Estimates, from a fitted model

# ML-estimated Young's modulus [gigapascals]; ML-estimated thermal expansion coefficient [10⁻⁶/K]; ML-estimated atomic volume [Å³]
Ta0.22V0.78C: 470 8 9.69
Nb0.74V0.26C: 480 7.8 10.66
Ti0.885Cr0.112Cl0.0002O0.0016: 110 10 16.86
Zr0.85Nd0.15O1.926: 210 8 12.34
TiV4ON4: 320 9 9.56
Ni0.86Fe0.14: 220 12 11.04
Cr2AlGa: 180 13 13.69
Y1.3Yb0.7Si2O7: 180 4.1 12.68
Ta0.77Cr0.23: 210 6.8 16.83
Cs6SrGa2PbF18: 28 26 19.39
Ti0.54La0.0228Ta0.3572V0.08C: 480 7.6 10.78
Zr3InNC: 240 7.9 15.77
HoNbYbTiZrC5: 290 8 12.89
Zr2Ti2Nb3O3 (Fm-3m): 230 8.0 14.38
Ti0.486Co0.054Ta0.22V0.24C: 460 8 10.17
MnTaNb (Im-3m): 210 7.1 15.97
Li2Ti3O7 (lithium trititanate): 170 13 10.77
TiC0.49Tb0.49: 140 7.5 17.35
SiC1.017Ga0.006B0.009: 420 2.5 10.38
EuFe3C2: 200 10 12.24
CeAl1.2Si0.8: 130 13 22.2
Hf0.4Zr0.6C0.967: 410 7.0 13.00
Co1.862F0.098Mn1.03Sn1.01 (Fm-3m, no. 225): 190 11 13.56
Ti3Si2: 250 10 15.41